formula	theory	remark	unrelaxed work of separation [J/m²]
V3Tl electrode on a-HfO2	ML-r2SCAN	a learned potential made the glass	1.30
FeGa on amorphous HfO2	ML-r2SCAN	a learned potential made the glass	0.89
Mg3Ni electrode on a-ZrO2	ML-r2SCAN	a learned potential made the glass	1.86
crystalline Au3Ta electrode on a-Al2O3	ML-r2SCAN	a learned potential made the glass	1.77
crystalline AlV on amorphous HfO2	ML-r2SCAN	a learned potential made the glass	2.51
Lu3Ir electrode on a-HfO2	ML-r2SCAN	a learned potential made the glass	3.57
crystalline PtZrC2 electrode on a-ZrO2	ML-r2SCAN	a learned potential made the glass	2.17
V3Ir on amorphous HfO2 with 2 O/nm² between them	ML-r2SCAN	a learned potential made the glass	3.51
AgRe electrode on a-HfSiO4	ML-r2SCAN	a learned potential made the glass	0.39
crystalline ZrZn electrode on a-Al2O3	ML-r2SCAN	a learned potential made the glass	2.98
largely disordered Cr3Ru on amorphous HfO2	ML-r2SCAN	a learned potential made the glass	3.14
crystalline Ta3MoN4 electrode on a-ZrO2, interfacial oxygen 4.5 nm⁻²	ML-r2SCAN	a learned potential made the glass	4.68
Sn3Mg electrode on a-Al2O3, interfacial oxygen 7 nm⁻²	ML-r2SCAN	a learned potential made the glass	2.89
Ru3Cr on amorphous SiO2	ML-r2SCAN	a learned potential made the glass	1.03
crystalline TiV electrode on a-HfO2	ML-r2SCAN	a learned potential made the glass	4.24
largely disordered Zr3Ni electrode on a-HfO2	ML-r2SCAN	a learned potential made the glass	3.86